Predictions of a model fitted to DFT for real and hypothetical materials.

ML-r2SCAN+rVV10 run on (100) Zn₂TeO₅ surface (C2/c), from the bulk band edges finished: VBM depth below vacuum = 6.94 eV
ML-r2SCAN run on (01-1) Be₂Al₃BS₈ surface (P1), from the bulk band edges finished: VBM depth below vacuum = 6.85 eV
ML-r2SCAN run on (010) Mg₃W₂O₉ surface (P-1), from the bulk band edges finished: VBM depth below vacuum = 7.30 eV
ML-HSE06 run on MnSe2O5 (C2/c), (001) surface, from the bulk band edges finished: VBM depth below vacuum = 6.07 eV